# Approximate values from a learned model for known or invented materials

ML-r2SCAN run on Pd2PtSe4 (No. 216) finished: rms Fermi velocity ⟨v_F²⟩^(1/2) = 3.71 ×10⁵ m/s
ML-r2SCAN run on UPt4B4 (No. 142) finished: rms Fermi velocity ⟨v_F²⟩^(1/2) = 2.49 ×10⁵ m/s
ML-r2SCAN run on LaIr3Si2 (No. 191) finished: rms Fermi velocity ⟨v_F²⟩^(1/2) = 8.2 ×10⁵ m/s
ML-r2SCAN run on BaPtAu4 (P-6m2) finished: rms Fermi velocity ⟨v_F²⟩^(1/2) = 8.0 ×10⁵ m/s